Surrogate-model predictions

## D03 triiron silicide (110)/cubic rubidium selenide (110)
surrogate r²SCAN+rVV10 results
remark: this method failed a lab check: work of separation
work per unit area to separate the interface into two free surfaces: 0.94 J/m^2

## cubic rhodium silicide (110)/hexagonal ruthenium(0001)
surrogate r²SCAN+rVV10 results
work per unit area to separate the interface into two free surfaces: 4.06 J/m^2

## hexagonal iron monostannide (0001)/monoclinic CuNbO<sub>3</sub>(021)
surrogate r²SCAN+rVV10 results
remark: this method failed a lab check: work of separation
work per unit area to separate the interface into two free surfaces: 1.41 J/m^2

## tetragonal bismuth oxyselenide (112)/orthorhombic GaO<sub>2</sub>H(100)
surrogate r²SCAN+rVV10 results
work per unit area to separate the interface into two free surfaces: 0.38 J/m^2

## P63/mmc Co(10-10) on Fm-3m LaSe(100)
surrogate r²SCAN+rVV10 results
work per unit area to separate the interface into two free surfaces: 2.15 J/m^2

## hexagonal praseodymium(0001)/rhombohedral RbTbSe<sub>2</sub>(11-20)
surrogate r²SCAN+rVV10 results
remark: this method failed a lab check: work of separation
work per unit area to separate the interface into two free surfaces: 1.23 J/m^2

## orthorhombic IrGe(011)/tetragonal Y<sub>2</sub>BiO<sub>2</sub>(101)
surrogate r²SCAN+rVV10 results
work per unit area to separate the interface into two free surfaces: 1.5 J/m^2

## hexagonal titanium diboride (10-12)/hexagonal LaGa<sub>2</sub>(0001)
surrogate r²SCAN+rVV10 results
work per unit area to separate the interface into two free surfaces: 2.9 J/m^2

## orthorhombic antimony selenide (100)/cubic zinc selenide (110)
surrogate r²SCAN+rVV10 results
work per unit area to separate the interface into two free surfaces: 0.3 J/m^2

## Pnma PtSi(101) on Pnma IrGe(101)
surrogate r²SCAN+rVV10 results
work per unit area to separate the interface into two free surfaces: 3.39 J/m^2

## I41/amd MoB(001) on P41212 Ti5Si4(001)
surrogate r²SCAN+rVV10 results
work per unit area to separate the interface into two free surfaces: 3.96 J/m^2

## tin(100) deposited on thorium dioxide (110)
surrogate r²SCAN+rVV10 results
remark: this method failed a lab check: a work of adhesion's change between two substrates
reversible work per unit area to separate the interface into two free surfaces: 0.62 J/m^2